Estimated by a model fitted to DFT

| compound | symmetry | case | theory | migration barrier [eV] |
|---|---|---|---|---|
| CSi | F-43m | interstitial S (S_{i}) diffusion, 3C, 2- charge state | ML-estimated r²SCAN | 1.82 |
| HfO2 | Pca21 | In migration by the vacancy mechanism, polar orthorhombic, on Hf's site, paired with a vacancy of Hf, charge -5 | ML-predicted r²SCAN | 2.36 |